Output of a DFT surrogate for known or invented materials (not simulated directly):

When Fe4CuSiMo9S16 (P1) (at 300 K) is calculated with ML-r2SCAN meta-GGA, the lattice thermal conductivity without isotope scattering is 2.2 W/m·K.
We ran ML-r2SCAN+rVV10 on Sc2CBr2 (P-3m1, No. 164) and found that its mh is 1.1 m_e.